These calculated values have been blurred a little, so none is exact.

Based on approximate r2SCAN+rVV10 with HSE06 band edges, the valence-band offset (Nb$_{2}$O$_{5}$ minus SiC) for niobium pentoxide (100)/silicon carbide (110) [F$\bar{4}$3m] is estimated at -2.05 eV.
Q: What is the approximate r2SCAN+rVV10 with HSE06 band edges valence-band offset (InGaN$_{2}$ minus La$_{2}$Pd$_{2}$O$_{5}$) for InGaN$_{2}$(110) [wurtzite (10-10)]/La$_{2}$Pd$_{2}$O$_{5}$(100)? A: 0.38 eV.
This section concerns cubic germanium telluride (110)/yttrium oxide (110), whose valence-band offset (GeTe minus Y$_{2}$O$_{3}$) in approximate r2SCAN+rVV10 with HSE06 band edges is 2.96 eV.
For reference, the approximate r2SCAN+rVV10 with HSE06 band edges valence-band offset (PbTe minus Y$_{2}$SiO$_{5}$) for lead telluride (100)/yttrium orthosilicate (10$\bar{1}$) is 3.6 eV.
When disilicon dinitride oxide (110)/ferroelectric orthorhombic zirconia(100) is treated with approximate r2SCAN+rVV10 with HSE06 band edges, the valence-band offset (Si$_{2}$N$_{2}$O minus ZrO$_{2}$) is 1.4 eV.
In the case of antimony selenide (101)/gallium(III) selenide (010), the valence-band offset (Sb$_{2}$Se$_{3}$ minus Ga$_{2}$Se$_{3}$) from approximate r2SCAN+rVV10 with HSE06 band edges is -0.1 eV.
For reference, the approximate r2SCAN+rVV10 with HSE06 band edges valence-band offset (Mg$_{2}$GeO$_{4}$ minus BaTiO$_{3}$) for magnesium orthogermanate (110)/orthorhombic barium titanate (010) is about -0.43 eV.
For a system consisting of barium metasilicate (001)/germanium monosulfide (100), the approximate r2SCAN+rVV10 with HSE06 band edges valence-band offset (BaSiO$_{3}$ minus GeS) is -3.14 eV.
What does approximate r2SCAN+rVV10 with HSE06 band edges give for the valence-band offset (AgCd$_{2}$GaS$_{4}$ minus Ag$_{3}$PSe$_{4}$) of AgCd$_{2}$GaS$_{4}$(010)/Ag$_{3}$PSe$_{4}$(010)? -0.6 eV.
For Fm-3m BaS(100) on F-43m YNiBi(100), the valence-band offset (BaS minus YNiBi) expected from approximate r2SCAN+rVV10 with HSE06 band edges is about -3.28 eV.
System: aluminum arsenide (110)/tantalum pentoxide (100); functional: approximate r2SCAN+rVV10 with HSE06 band edges; valence-band offset (AlAs minus Ta$_{2}$O$_{5}$): 3.6 eV.
The approximate r2SCAN+rVV10 with HSE06 band edges prediction for the valence-band offset (Ga$_{3}$PO$_{7}$ minus SiC) of Ga$_{3}$PO$_{7}$(11$\bar{2}$0)/silicon carbide (100) [F$\bar{4}$3m] is about -2.59 eV.
In approximate r2SCAN+rVV10 with HSE06 band edges, the valence-band offset (BAs minus Pr$_{2}$O$_{2}$Se) associated with boron arsenide (110)/praseodymium oxyselenide (01$\bar{1}$1) (remark: 4f levels left out) is about 0.09 eV.
In the approximate r2SCAN+rVV10 with HSE06 band edges description of P42/mnm TiO2(100) on Fm-3m CaTe(100), the valence-band offset (TiO$_{2}$ minus CaTe) is about -3.23 eV.
As for iron trigallide (111)/hexagonal boron nitride (0001), the valence-band offset (FeGa$_{3}$ minus BN) with approximate r2SCAN+rVV10 with HSE06 band edges comes out at 2.66 eV.
The approximate r2SCAN+rVV10 with HSE06 band edges functional places the valence-band offset (GaP minus AlN) for F-43m GaP(110) on P63mc AlN(11-20) at 2.2 eV.
